Machine-learning estimates, not calculations

formula  symmetry  case  theory  result
3C-SiC  -  Be(Si)-Pd(Si)  ML-predicted hybrid DFT (HSE06)  pair binding energy for EF at the VBM (> 0 is attractive) 0.84 eV
argutite (GeO2)  -  As(Ge)-S(O)  surrogate hybrid DFT (HSE06)  pair binding energy for neutral pair from neutral constituents (> 0 is attractive) 0.2 eV
HfO2  Pca21  interstitial Co next to interstitial Na  ML-estimated hybrid DFT (HSE06)  pair binding energy for Co(i)× + Na(i)• → (Co(i)–Na(i))• (> 0 is attractive) 0.12 eV
ZnGaInO4  P2/m  Ba(In)-Sr(Ga), compositionally ordered alloy  ML-estimated hybrid DFT (HSE06)  pair binding energy for Ba(In)× + Sr(Ga)× → (Ba(In)–Sr(Ga))× (> 0 is attractive) 0.43 eV
ordered Hf0.5Zr0.5O2  Pc  C(Zr)-La(Hf), compositionally ordered alloy  ML-hybrid DFT (HSE06)  pair binding energy for C(Zr)• + La(Hf)′ → (C(Zr)–La(Hf))× (> 0 is attractive) 1.09 eV
hexagonal BN  -  F(N)-N(i)  estimated hybrid DFT (HSE06)  pair binding energy for EF at midgap (> 0 is attractive) 5.63 eV
α-Al2O3  R-3c  Ca on Al's site next to F on O's site  surrogate hybrid DFT (HSE06)  pair binding energy for Ca(Al)′ + F(O)• → (Ca(Al)–F(O))× (> 0 is attractive) 0.96 eV
wurtzite AlN  P63mc  Na(Al)-Zn(Al)  ML-hybrid DFT (HSE06)  pair binding energy for Na(Al)× + Zn(Al)′ → (Na(Al)–Zn(Al))′ (> 0 is attractive) 0.4 eV
rutile (TiO2)  -  C(O)-F(i)  ML-estimated hybrid DFT (HSE06)  pair binding energy for C(O)× + F(i)′ → (C(O)–F(i))′ (> 0 is attractive) 0.57 eV
bixbyite In2O3  Ia-3  Ca(In)-Si(In)  ML-hybrid DFT (HSE06)  pair binding energy for EF at the CBM (> 0 is attractive) 0.67 eV
zinc blende Si0.5Ge0.5  -  gallium-on-silicon substitution next to vanadium at an interstitial site, compositionally ordered alloy  surrogate hybrid DFT (HSE06)  pair binding energy for Ga(Si)′ + vanadium(i)• → (Ga(Si)–vanadium(i))× (> 0 is attractive) 0.51 eV
monoclinic ZrO2  P21/c  La(Zr)-Li(Zr)  ML-hybrid DFT (HSE06)  pair binding energy for neutral pair from neutral constituents (> 0 is attractive) 1.47 eV